Machine-learning estimates, not calculations

Q: What does surrogate r2SCAN give for the Lu_C-V_C pair with charge +1 in 3C-SiC?
A: The diffusion barrier is 6.41 eV.

Q: What does ML-HSE06 give for a nearest-neighbor pair of a Cr_i interstitial and a Zr_Al substitution in wurtzite AlN (remark: shallow levels aren't counted)?
A: The 0/-1 transition level relative to the CBM (downward) is 0.63 eV.

Q: What does estimated HSE06 give for a Bi_Si substitution paired with an iron atom at an interstitial site in silicon (remark: shallow levels aren't counted)?
A: The E(+2/+1) − E_VBM is 0.33 eV.

Q: What does surrogate HSE06 give for N on O's site next to Nb on La's site in rhombohedral LaAlO3 (remark: shallow levels aren't counted)?
A: The energy of the 0/-1 transition above the valence band top is 4.26 eV.

Task: estimate the estimated HSE06 result for vacancy-mediated O_P (V_P partner) with charge +2 in GaP in F-43m (zinc-blende).
Answer: migration barrier 2.8 eV

Q: What does ML-estimated HSE06 give for the S vacancy immediately neighbouring the Cl-on-S substitution in 2H-WS2 in P63/mmc (remark: shallow levels aren't counted)?
A: The ε(+1/0) above the valence band maximum is 0.49 eV.

Q: What does ML-estimated HSE06 give for a nitrogen atom occupying an arsenic site next to tin in place of one gallium atom in CuAu-I ordered InGaAs2 in P-4m2 (an ordered alloy) (remark: shallow levels aren't counted)?
A: The ε(+1/0) above the valence band maximum is 0.54 eV.

Q: What does ML-predicted HSE06 give for the 1NN complex of the C interstitial with Sn substituting for In in zinc-blende InP (remark: shallow levels aren't counted)?
A: The +2/+1 level relative to the VBM is 0.16 eV.